Compound	Functional	Remark	Result
La₀.₅Y₀.₅Bi₀.₂₅Ga₀.₇₅O₃/La₀.₅Bi₀.₅ScO₃ heterostructure on a (001) CaTiO₃ substrate	an ML model of a dielectric-dependent hybrid+SOC	this method failed a lab check	Ev(first layer) - Ev(second layer) -0.33 eV
amorphous Si42In40Ba18 oxide	ML-r2SCAN+rVV10	a learned potential made the glass	mass density (ρ) 4.72 g cm⁻³